ML-r2SCAN gives NaCrSn2O6 (C2/c) a modulus of rigidity of 45.5 GPa.
ML-HSE06 + spin-orbit coupling gives a HgCdS (25% Hg)/Al0.0625Ga0.9375As0.0625Sb0.9375 heterostructure on In0.125Ga0.875P(001) (remark: this method failed a lab check) a conduction band offset of Al0.0625Ga0.9375As0.0625Sb0.9375 with respect to Hg0.25Cd0.75S of 0.69 eV.